{"compound": "GaAl5Sb6", "space_group": "P31m", "system": "Al migration by the vacancy mechanism, charge: 2, path: the easiest", "method": "ML-HSE06 on a learned potential's paths", "migration barrier [eV]": 1.6}
{"compound": "C (carbon)", "space_group": "P6_3/mmc", "system": "migration of the C vacancy, path: the easiest", "method": "ML-r2SCAN+rVV10 on a learned potential's paths", "migration barrier [eV]": 1.3}
{"compound": "La2ZnGaSbMo6S10", "space_group": "R3m", "system": "Zn_i migration, ion charge: 2, path: the easiest", "method": "ML-HSE06 on a learned potential's paths", "migration barrier [eV]": 0.5}
{"compound": "Ho2Lu4O9", "space_group": "Ia-3", "system": "Lu migration by the vacancy mechanism, charge: 3, path: the easiest", "method": "ML-r2SCAN on a learned potential's paths", "migration barrier [eV]": 2.5}
{"compound": "ZnV2O4", "space_group": "I41/a", "system": "Zn migration by the interstitial mechanism, charge: 2, path: the easiest", "method": "ML-r2SCAN+U on a learned potential's paths", "migration barrier [eV]": 0.1}
{"compound": "Be2MgWO6", "space_group": "P2_1/c", "system": "Mg_i migration, ion charge: 2, path: the easiest", "method": "ML-r2SCAN on a learned potential's paths", "migration barrier [eV]": 1.1}
{"compound": "Ca2Bi2Se7", "space_group": "Imma", "system": "Ca_i migration, ion charge: 2, path: the easiest", "method": "ML-r2SCAN on a learned potential's paths", "migration barrier [eV]": 0.5}
{"compound": "MgO2 (magnesium dioxide)", "space_group": "Pa-3", "system": "migration of the Mg vacancy, ion charge: 1, path: the easiest", "method": "ML-HSE06 on a learned potential's paths", "migration barrier [eV]": 1.8}
{"compound": "MgGeSeS", "space_group": "C2/m", "system": "Mg_i migration, ion charge: 2, path: the easiest", "method": "ML-r2SCAN+rVV10 on a learned potential's paths", "migration barrier [eV]": 0.5}
{"compound": "TiBi2Te4", "space_group": "R-3m", "system": "migration of the Ti vacancy, ion charge: 2, path: the easiest", "method": "ML-r2SCAN+rVV10 on a learned potential's paths", "migration barrier [eV]": 1.8}
{"compound": "CaYMg2BiPt2", "space_group": "P-6m2", "system": "migration of the Pt vacancy, path: the easiest", "method": "ML-r2SCAN on a learned potential's paths", "migration barrier [eV]": 1.7}
{"compound": "Yb5Al15Fe6Cu4", "space_group": "P4_2nm", "system": "Al_i migration, path: the easiest", "method": "ML-r2SCAN on a learned potential's paths", "migration barrier [eV]": 0.8}
{"compound": "Ba3Ho2O5S", "space_group": "P4/mmm", "system": "O migration by the vacancy mechanism, charge: -2, path: the easiest", "method": "ML-r2SCAN on a learned potential's paths", "migration barrier [eV]": 0.5}
{"compound": "GaNbO4 (gallium orthoniobate)", "space_group": "C2/m", "system": "migration of the Ga vacancy, ion charge: 3, path: the easiest", "method": "ML-HSE06 on a learned potential's paths", "migration barrier [eV]": 1.5}
{"compound": "MgSO3 (magnesium sulphite)", "space_group": "Pnma", "system": "Mg_i migration, ion charge: 2, path: the easiest", "method": "ML-r2SCAN on a learned potential's paths", "migration barrier [eV]": 0.5}
{"compound": "KErS2", "space_group": "P6_3/mmc", "system": "S_i migration, path: the easiest", "method": "ML-r2SCAN+rVV10 on a learned potential's paths", "migration barrier [eV]": 0.4}